Machine-learned estimates follow: all values approximate what the named method would give, and none is a calculation or measurement. Some random noise has been added.

When the 1NN complex of the Pd_Si substitutional defect with interstitial Ru in SiGe is treated with surrogate HSE06, the neutral-state binding energy is 1.6 eV.
The table lists the surrogate r2SCAN relaxed work of separation (impurity left on the energetically preferred surface) for Ag(111) on TiN(110) (rock salt structure) with 9.9e14 H atoms per square centimetre between them (remark: not checked against measurements) as about 0.70 J/m².
For GeO2 (P42/mnm) containing one Ga atom in place of a host Ge atom and a single C interstitial as nearest neighbours, the pair binding energy (energy of the isolated neutral defects minus that of the neutral pair) at the surrogate HSE06 level of theory is 2.27 eV.
Here the pair stabilization energy (energy saved by combining two neutral defects into a neutral complex) for the 1NN complex of the Cl_O substitutional defect with the W-on-Hf substitution in HfSiO4 (I41/amd) is given by surrogate HSE06 as about 4.5 eV.
What does surrogate HSE06 give for the defect-pair binding energy (all species neutral, positive for attraction) of Si (Fd-3m) with C substituting for Si sitting right next to the Cl-on-Si substitution? 1.6 eV.
The surrogate HSE06 functional places the neutral-pair binding energy for one C atom in place of a host O atom directly beside a single Hf interstitial in bixbyite In2O3 at about 3.3 eV.
The interface segregation energy (lowest-energy interface site minus semiconductor bulk site) obtained with surrogate r2SCAN for a single Fe interstitial sitting between the amorphous TiO2 film and the Ge(001) surface (remark: an idealized interface; a learned potential made the glass) is about -0.6 eV.
Method: surrogate r2SCAN+rVV10; property: impurity-modified work of separation; structure: RuAl(110)/W-ended WC(0001) (tungsten carbide structure) with N at a dose of 4.1e14 cm^-2 between film and substrate (remark: this method has passed no lab check, and failed one on pairs that react); value: 3.9 J/m².
The surrogate HSE06 functional places the full dissociation energy (cost of separating the cluster into a vacancy and individual dopants, all neutral) for a vacancy with one Te and three Bi on neighbouring lattice sites in germanium at 7.0 eV.
Turning to the Rh(001)/bixbyite-type In2O3(110) interface with 11.7 atoms of P per square nanometre (remark: this method failed a lab check: a work of adhesion's change between two substrates), the surrogate r2SCAN+rVV10 relaxed separation work (lower of the values for leaving the impurity on the film or on the substrate) amounts to 1.6 J/m2.
